Values estimated by a neural network for real and hypothetical materials (not calculations)

We ran ML-r²SCAN on a (0001)-oriented surface of Ga5InPt3Ba2 (P-6m2) and found that its half the trace of the surface stress tensor (tensile positive) is 0.86 N/m.
We ran ML-r2SCAN+rVV10 on a (110)-oriented surface of ordered MgTe0.75S0.25 (Pmn21) and found that its half the trace of the surface stress tensor (tensile positive) is 0.12 N/m.
When the (0001) surface of SrIn2Sn2 (P-3m1) is calculated with ML-r²SCAN, the half the trace of the surface stress tensor (tensile positive) is 0.55 N/m.
We ran ML-r²SCAN on a (10-11)-oriented surface of Ru2Ba3O9 (R-3c) and found that its half the trace of the surface stress tensor (tensile positive) is 0.33 N/m.
When a (001)-oriented surface of Mg2La (I41/amd) is calculated with ML-r²SCAN, the half the trace of the surface stress tensor (tensile positive) is 0.53 N/m.
We ran ML-r²SCAN on a (212)-oriented surface of Au2F5 (P-1) and found that its half the trace of the surface stress tensor (tensile positive) is 0.52 N/m.
When a (110)-oriented surface of Ir3Mo2Sn3Ag3InSe13 (Imm2) is calculated with ML-r²SCAN, the half the trace of the surface stress tensor (tensile positive) is 0.46 N/m.
When the (001) surface of ScYMg (P4/nmm) is calculated with ML-r²SCAN, the half the trace of the surface stress tensor (tensile positive) is 0.82 N/m.